Predictions of a model fitted to DFT

According to ML-r²SCAN with HSE06's shift, non-crystalline Nb0.39La0.36Se0.25 (remark: a learned potential made the glass; this method failed a lab check) has an estimated Tauc gap of 2.43 eV.
At the ML-r²SCAN, quasi-harmonic to first order level, V2ZnC MAX phase shows a mean linear thermal expansion at 300 K by r2SCAN of 8.1 10⁻⁶/K.
At the ML-DFT-PBEsol level, Ba8PdBi5 (I-4) shows a resistivity at 300 K of 216 μΩ cm.
At the ML-DFT-r2SCAN level, ZrRh2S (zirconium rhodium sulfide) (Pnma, #62) shows a plasma frequency of 1.79 eV.
According to ML-DFT-r2SCAN, Ho2Sn2S7 (holmium tin sulfide) (Fd-3m, #227) has a bulk modulus of 82 GPa.
At the ML-DFT-r2SCAN level, barium cuprate (I213, #199) (at 300 K) shows an isotopically pure lattice thermal conductivity of 2.43 W/(m K).
According to ML-r²SCAN+rVV10, the (11-20) surface plane of La-Cd-Co-Bi compound La5CdCoBi4 (R3m, #160) has a work function of 3.61 eV.
At the ML-G0W0 with spin-orbit coupling level, In5As3Se3 (Cm, #8) shows an estimated band gap of 0.95 eV.
According to ML-PBEsol+U, pyrochlore Ho2Ru2O7 (remark: without LO-TO splitting) has a highest zone-center phonon of 711 cm-1.
At the ML-r²SCAN+rVV10 level, Ag2Bi2Gd2S3Cl8 (Pbca, #61) shows an estimated band gap of 2.28 eV.
At the ML-r²SCAN+rVV10 level, AlSi2Te6 (C2/c) shows a bulk modulus of 22.0 GPa.
At the ML-DFT-r2SCAN level, the In-Tc-Mo-Pd compound In6TcMo2Pd15 (Pbam, #55) shows a formation energy of -0.32 eV/atom.
According to ML-HSE06 + SOC, In0.25Ga0.75As0.6875Sb0.3125/ZnSe grown on In0.75Al0.25As(001) (remark: this method failed a lab check) has a hole barrier from the first layer into the second of 0.98 eV.
According to ML-r²SCAN+rVV10, Bi2GeO4 (R-3m, #166) has a formation energy of -1.16 eV/atom.
According to ML-DFT-r2SCAN, ordered Ta0.75Nb0.25Mo2(0 0 1) (Immm, #71) has a work function of 4.54 eV.
According to ML-r²SCAN+rVV10 and HSE06, V3Bi2F18 (vanadium bismuth fluoride) (P1, #1) has a static dielectric constant of 13.6.
According to ML-r²SCAN+rVV10, Ge5H8N2 (P21/c) has a shear modulus of 7.3 GPa.
According to ML-RPBE, Sb3Mn3O11(1 1 1) (Pn-3, #201) has an adsorption energy of O by RPBE of 2.44 eV.
According to ML-DFT-r2SCAN, ZrOs2 on Ge(110) has an interface energy of 0.53 J/m².
At the ML-DFT-r2SCAN level, Y2Pt3Si (yttrium platinum silicide) (P21/c, #14) shows a shear modulus of 47.2 GPa.
At the ML-TASK level, VSb2PO10 (P-1, #2) shows an estimated band gap of 2.73 eV.
According to ML-HSE06 on a learned potential's paths, vacancy-mediated Tb self-diffusion in Rb5TbO4 (rubidium terbium oxide) (Pmmn, #59) (ion charge: 2, path: the easiest) has a migration barrier of 1.67 eV.
At the ML-r²SCAN+rVV10 level, I-4 Cu2ZnSnSe4(100) on Fm-3m Au(111), fit 3 (remark: this method failed a lab check) shows a work of separation of 1.25 J/m².
According to an ML model of a dielectric-dependent hybrid + SOC, β-(Al0.375Ga0.625)2O3/β-Al0.5In0.25Ga1.25O3 grown on β-AlIn0.25Ga0.75O3(−201) (remark: this method failed a lab check) has a hole barrier from the first layer into the second of -0.29 eV.
At the ML-r²SCAN+rVV10 with HSE06 band edges level, the orthorhombic NiGe(101)/orthorhombic SrSi6N8(100) contact (remark: this method failed a lab check) shows an electron barrier of 2.15 eV.
At the ML-DFT-r2SCAN level, the V_Ge^{0} defect in lithium niobate-type magnesium metagermanate (Ge-rich) shows a formation energy of 10.91 eV.
According to ML-r²SCAN+rVV10, Ag2ScInS4 (silver scandium indium sulfide) (P2/m, #10) has a hole mass of 0.55 m_e.
At the ML-DD-r²SCANH with spin-orbit coupling level, Ba3Nd6Fe3Si2S19 (P1, #1) (remark: 4f levels left out) shows an estimated band gap of 2.07 eV.
At the ML-DFT-r2SCAN level, paired Si-on-Sn and Sn-on-Si antisites in ordered Sn0.5Si0.5O2 (I41md, #109) (charge: 0) shows an energy to exchange two nearby atoms of 0.15 eV.
At the ML-DD-RSH-CAM level, the Li_Ca defect in Ca-Mg-Bi compound CaMg2Bi2 (P-3m1, #164) (remark: further charges may be stable) shows a transition level above valence band (0/-1) of 0.00 eV.
According to ML-DFT-r2SCAN, Ra3Si3SeO11(0 1 2) (Pm, #6) has an ionization potential of 5.13 eV.
At the ML-DFT-r2SCAN level, the V-Zn-Ga-Ni compound VZnGaNi8 (Immm, #71) shows a plasma frequency of 2.71 eV.